Estimates from a network trained on simulations for materials that may not exist (not first-principles results):

ML-r²SCAN+rVV10 run on In2ZnSe3S in P1 finished: CBM effective mass = 0.173 m₀
ML-r²SCAN run on sodium indium lanthanum selenide (Na3InLa2Se6) in C2/m finished: CBM effective mass = 0.51 m₀
ML-r²SCAN+rVV10 run on HgTl2SbCl6 in C2/m finished: CBM effective mass = 0.76 m₀
ML-r²SCAN+U+rVV10 run on sodium magnesium chromium chloride (NaMgCrCl6) in P63/mmc finished: CBM effective mass = 12.4 m₀
ML-r²SCAN+rVV10 run on C12H8Cl2CoAs4S2 in P-1 finished: CBM effective mass = 7.8 m₀
ML-r²SCAN+rVV10 run on AgAcSeS in R-3m finished: CBM effective mass = 0.30 m₀
ML-r²SCAN+U run on bismuth silver tungsten oxide (BiAgW2O8) in I-4m2 finished: CBM effective mass = 1.17 m₀
ML-r²SCAN run on intermetallic Cs3KCd2Sn2 in Pm finished: CBM effective mass = 0.74 m₀
ML-r²SCAN+rVV10 run on HgLi2SiSe4 in P21 finished: CBM effective mass = 0.31 m₀
ML-r²SCAN run on Sn8Ti3Nb4O24 in P21212 finished: CBM effective mass = 3.2 m₀
ML-r²SCAN+rVV10 run on C12H12N2O5Cr in P-1 finished: CBM effective mass = 8.8 m₀
ML-r²SCAN run on barium strontium copper oxide (BaSrCuO3) in C2221 finished: CBM effective mass = 2.71 m₀
ML-r²SCAN run on barium lead magnesium fluoride (BaPb2MgF8) in P-1 finished: CBM effective mass = 0.91 m₀
ML-r²SCAN run on AgZn2ScGd6O13 in P-3m1 finished: CBM effective mass = 0.60 m₀
ML-r²SCAN+rVV10 run on C10H8ClCuN2S in P-1 finished: CBM effective mass = 5.9 m₀
ML-r²SCAN run on rubidium molybdenum vanadium oxide (Rb2MoV2O9) in P-1 finished: CBM effective mass = 12.0 m₀